Machine-learning estimates, not calculations

1. orthorhombic Nb3B4 (001) on tetragonal Zr9S2 (001): estimated r2SCAN+rVV10 work of separation W_sep 4.2 J/m²
2. rutile iridium oxide (110) on cubic lanthanum monoselenide (100): estimated r2SCAN+rVV10 work of separation W_sep 3.7 J/m²
3. hexagonal tungsten mononitride (0001) on rhombohedral thallium bismuth sulfide (0001): estimated r2SCAN+rVV10 (remark: this method failed a lab check: work of separation) work of separation W_sep 1.12 J/m²
4. Fm-3m Cu(110) on Pnma LaAsTe(101): estimated r2SCAN+rVV10 (remark: this method failed a lab check: work of separation) work of separation W_sep 1.21 J/m²
5. P-3m1 MgI2(0001) on Pnma SrCaSi(001): estimated r2SCAN+rVV10 work of separation W_sep 0.31 J/m²
6. L12 VRh3 (110) on cubic titanium nickel tin (110): estimated r2SCAN+rVV10 (remark: this method failed a lab check: work of separation) work of separation W_sep 4.05 J/m²
7. tetragonal Pd4Se (001) on trigonal BaMg2P2 (0001): estimated r2SCAN+rVV10 (remark: this method failed a lab check: work of separation) work of separation W_sep 2.58 J/m²
8. β-WP2 (010) on α-ThSiO4 (110): estimated r2SCAN+rVV10 (remark: this method failed a lab check: work of separation) work of separation W_sep 1 J/m²